ML-r2SCAN meta-GGA gives SrTiPt2In in Cmmm, No. 65 a C_abs/V of a small sphere in water (400–700 nm) of 16.8 μm²/μm³.
ML-r2SCAN meta-GGA predicts that Sr2Ti2SiO8 in P1, No. 1 has a vibrational Helmholtz energy A_vib at 600 K of -41 meV per atom.
ML-r2SCAN meta-GGA predicts that YSc2AgP in P4/mmm, No. 123 has a reflectance at 633 nm of 43.4 %.
ML-r2SCAN meta-GGA gives Y3Zn9Si7Mo3 in Pmmn, No. 59 a reflectance at 550 nm of 52.1 %.
ML-r2SCAN meta-GGA gives HfGe in Fm-3m an interband part of Im ε(ω) at a photon energy of 3 eV of 14.5.
ML-r2SCAN meta-GGA gives a (110)-oriented FS surface in Pm-3m, No. 221 an isotropic part of the surface stress tensor (positive for tension) of 0.08 N/m.
ML-HSE06 hybrid DFT gives KAgHfF6 in P312, No. 149 an estimated lowest direct energy gap with spin–orbit effects of 5.35 eV.
ML-r2SCAN meta-GGA predicts that SmCuB in P63/mmc, No. 194 has a ρ of 7.61 g/cm^3.